None of the values below was calculated or measured; each is a machine-learned estimate of what the named method would yield. Some random noise has been added.

System: an extra B atom between lattice sites at the interface of Si(111) with an overlayer of Nb3Ge (A15) (remark: an idealized interface); functional: ML-estimated r2SCAN; segregation energy (best interface site versus semiconductor bulk, negative values favour pile-up): about -3.7 eV.
The predicted dopant segregation energy (positive if the dopant prefers the semiconductor interior to every interface site) for the ScNiGa2/Si(001) heterointerface hosting the Zn_Si substitutional defect (remark: an idealized interface), using ML-estimated r2SCAN, is -1.99 eV.
With ML-estimated r2SCAN, the interfacial segregation energy (energy at the preferred interface site, taking the semiconductor interior as zero) for interstitial C placed at the MoN-on-Si(110) interface (remark: an idealized interface) is about -2.0 eV.
We report the ML-estimated r2SCAN interfacial dopant segregation energy for the Zn_Si substitutional defect at the interface that SiGe(001) forms with amorphous Si0.6Ca0.4O1.16N0.29 (remark: an idealized interface; a learned potential made the glass) as about -0.1 eV.
[ML-estimated r2SCAN] The segregation energy per atom (most stable interface position minus a position inside the semiconductor) for substitutional Be on the Ge site at the interface of Na on Ge(110) (remark: an idealized interface) is about -0.97 eV.
Evaluating the best-site segregation energy (interface minus semiconductor interior) for an interface between NbNi3 (relaxed from COD 1522733) and Si(111) containing one Se atom in place of a host Si atom (remark: an idealized interface) with ML-estimated r2SCAN gives -1.4 eV.
When the Rh2Si/Si(111) heterointerface hosting Te on the Si sublattice (remark: an idealized interface) is treated with ML-estimated r2SCAN, the segregation energy (energy change on moving the dopant from inside the semiconductor to its most stable interface site) is -1.6 eV.
The minimum segregation energy (interface minus semiconductor interior, at the most favourable site) that ML-estimated r2SCAN assigns to Be substituting for Si at the interface between Er2Pt and Si(001) (remark: an idealized interface) is -1.5 eV.
Modelling an interstitial H atom at the interface between Ni3B (relaxed from COD 8102955) and Si(110) (remark: an idealized interface) with ML-estimated r2SCAN, one finds that the segregation energy is about -1.12 eV.
We consider interstitial W in the interfacial region of CuTe (relaxed from COD 1526237)/Si(001) (remark: an idealized interface), for which the ML-estimated r2SCAN best-site segregation energy is about -0.1 eV.
At the ML-estimated r2SCAN level, the dopant segregation energy (best interface site relative to the semiconductor interior, negative if the interface is preferred) for interstitial C at the RuO2/Si(001) interface (remark: an idealized interface) is -4.0 eV.
Checked the ML-estimated r2SCAN best-site segregation energy for one Na atom in an interstitial position in the interfacial region of AuAl2/Si(001) (remark: an idealized interface) and got -0.96 eV.
Modelling the HfRh3 (relaxed from COD 1537856)/Si(111) heterointerface hosting In substituting for Si (remark: an idealized interface) with ML-estimated r2SCAN, one finds that the interface segregation energy is -1.5 eV.
Within the ML-estimated r2SCAN approximation, the dopant segregation energy (positive if the dopant prefers the semiconductor interior to every interface site) for one Zn atom in an interstitial position at the plane of contact between VGe2 and SiGe(110) (remark: an idealized interface) takes the value -2.24 eV.
The ML-estimated r2SCAN prediction for the segregation energy (final minus initial energy as the dopant leaves the semiconductor interior for the best interface site) of MgIn (relaxed from COD 1538230) on Si(001) with As substituting for Si at the interface (remark: an idealized interface) is -0.8 eV.
Within the ML-estimated r2SCAN approximation, the segregation energy (dopant energy at the best interface site minus that inside the semiconductor) for an extra O atom between lattice sites at the Y3Ge5/Si(111) interface (remark: an idealized interface) takes the value -1.0 eV.
The interface segregation energy that ML-estimated r2SCAN assigns to the Zn_i defect at the boundary between Si(110) and a film of NbH2 (remark: an idealized interface) is -1.9 eV.
The dopant segregation energy (best interface site relative to the semiconductor interior, negative if the interface is preferred) obtained with ML-estimated r2SCAN for the CuTe/Si(110) interface with the Al-on-Si substitution (remark: an idealized interface) is -1.4 eV.
